Surrogate-model predictions

{"compound": "NaLuS2(10-14) [R-3m]/Li3Sb(110) [Fm-3m] stack", "method": "ML-r²SCAN+rVV10", "work of separation per unit area [J/m²]": 0.6}
{"compound": "Gd2BiO2(001) [I4/mmm]/KMgF3(100) [Pm-3m] stack", "method": "ML-r²SCAN+rVV10", "remark": "this method failed a lab check: work of separation", "work of separation per unit area [J/m²]": 1.36}
{"compound": "ThGe(100) [Fm-3m]/FeAl6(100) [Cmcm] stack", "method": "ML-r²SCAN+rVV10", "work of separation per unit area [J/m²]": 1.82}
{"compound": "SrSi6N8(010) [Imm2]/Ga2O3(01-12) [R-3c] stack", "method": "ML-r²SCAN+rVV10", "work of separation per unit area [J/m²]": 2.16}
{"compound": "film of Ag(111) on V-terminated V3Si(001)", "method": "ML-r²SCAN+rVV10", "remark": "this method has passed no lab check, and failed one on pairs that react", "interface separation energy [J/m²]": 2.3}
{"compound": "PbCl2(101) [Pnma]/Sc2O2S(0001) [P63/mmc] stack", "method": "ML-r²SCAN+rVV10", "work of separation per unit area [J/m²]": 0.36}
{"compound": "TaN(100) [Fm-3m]/CuAu(110) [P4/mmm] stack", "method": "ML-r²SCAN+rVV10", "work of separation per unit area [J/m²]": 2.31}
{"compound": "BaHI(001) [P4/nmm]/AgSbF6(100) [Ia-3] stack", "method": "ML-r²SCAN+rVV10", "work of separation per unit area [J/m²]": 0.44}